Calculated results with some random noise added

HfO2 (Pca21), Sc on Hf's site next to a vacancy of O / approximate HSE06 hybrid DFT / (+1/0) level relative to the valence band maximum: 4.87 eV